Estimates for ideal, clean interfaces

We ran estimated r²SCAN+rVV10 on NdB<sub>6</sub>(111) on TaO<sub>2</sub>(101) and found that its work of separation is 1.95 J/m².
When Na(110) on VIr<sub>3</sub>(100) is calculated with estimated r²SCAN+rVV10, the work of separation is 1.83 J/m².
When Mo<sub>5</sub>Ge<sub>3</sub>(110) on TiSi<sub>2</sub>(010) (Fddd) is calculated with estimated r²SCAN+rVV10, the work of separation is 3.69 J/m².
When Fm-3m Th(111) on Im-3m W(110) is calculated with estimated r²SCAN+rVV10, the work of separation is 3.79 J/m².
When NbB(010) on Cr<sub>3</sub>C(010) is calculated with estimated r²SCAN+rVV10, the work of separation is 5.73 J/m².
When Cr(100) on Mg<sub>3</sub>P<sub>2</sub>(110) is calculated with estimated r²SCAN+rVV10 (remark: this method failed a lab check: work of separation), the work of separation is 1.58 J/m².
When Li(110)/SiO<sub>2</sub>(101) (α-cristobalite structure) is calculated with estimated r²SCAN+rVV10 (remark: this method failed a lab check: a work of adhesion's change between two substrates), the work of separation is 0.42 J/m².
We ran estimated r²SCAN+rVV10 on YSF(0001) on CsO(011) and found that its work of separation is 0.51 J/m².